| Crystal | Method | Remark | Work of separation [J m-2] |
|---|---|---|---|
| Gd₂Ti₂O₇(110) covered by BaWO₄(001) | ML-r2SCAN+rVV10 | this method failed a lab check | 0.85 |
| AlN(101̄0) covered by NiMnSb(111) | ML-r2SCAN+rVV10 | this method failed a lab check | 2.18 |
| Fm-3m Th(111) on Ia-3 Y2O3(110) | ML-r2SCAN+rVV10 | this method failed a lab check | 1.48 |
| AlAs(110) covered by PbTe(100) | ML-r2SCAN+rVV10 | this method failed a lab check | 0.43 |
| RuSb₂(010) covered by TiRu(110) | ML-r2SCAN+rVV10 | this method failed a lab check | 2.74 |
| BaCl₂(001) covered by CeO₂(111) | ML-r2SCAN+rVV10 | this method failed a lab check | 0.55 |
| TiSi(110) covered by VB₂(101̄1) | ML-r2SCAN+rVV10 | this method failed a lab check | 2.77 |
| TmAu(111) covered by MgI₂(0001) | ML-r2SCAN+rVV10 | this method failed a lab check | 0.56 |
| monoclinic Al₂O₃(100) covered by NdSe(100) | ML-r2SCAN+rVV10 | this method failed a lab check | 0.44 |
| cubic LaAlO₃(110) covered by Ge(110) | ML-r2SCAN+rVV10 | this method failed a lab check | 1.35 |
| tetragonal BaTiO₃(110) covered by δ-NbN(100) | ML-r2SCAN+rVV10 | this method failed a lab check | 1.53 |
| Pmmn Ag3Sn(100) on P21/c TaON(100) | ML-r2SCAN+rVV10 | this method failed a lab check | 0.85 |